| crystal | functional | remark | work of separation [J/m²] |
|---|---|---|---|
| In(101)/trigonal La2O3(0001), lattice match 2 | ML-r2SCAN+rVV10 | this method failed a lab check | 0.57 |
| CoPt(001)/LaSeF(0001) | ML-r2SCAN+rVV10 | this method failed a lab check | 1.28 |
| Ni5Ge3(001)/RuAl2(111) | ML-r2SCAN+rVV10 | this method failed a lab check | 3.41 |
| rhombohedral Al2O3(0001)/RuAl2(001) | ML-r2SCAN+rVV10 | this method failed a lab check | 1.53 |
| PtSb(10-10)/RuAl(110) | ML-r2SCAN+rVV10 | this method failed a lab check | 2.49 |
| TmIn3(110)/Ba2ZrO4(001) | ML-r2SCAN+rVV10 | this method failed a lab check | 1.17 |
| NbP(001)/ZrSi(010) | ML-r2SCAN+rVV10 | this method failed a lab check | 3.81 |
| Cd2GeAs4(001)/Ca3SiO(110) | ML-r2SCAN+rVV10 | this method failed a lab check | 1.29 |
| P42/mnm MgF2(110) on Cmc21 SrBi2Ta2O9(100), fit 2 | ML-r2SCAN+rVV10 | this method failed a lab check | 1.02 |
| Pt(110)/SnSe(100) (Pnma) | ML-r2SCAN+rVV10 | this method failed a lab check | 2.30 |
| Ba2NF(0001)/HfW2(111), lattice match 3 | ML-r2SCAN+rVV10 | this method failed a lab check | 1.95 |
| BeSiN2(010)/InF3(0001) | ML-r2SCAN+rVV10 | this method failed a lab check | 1.73 |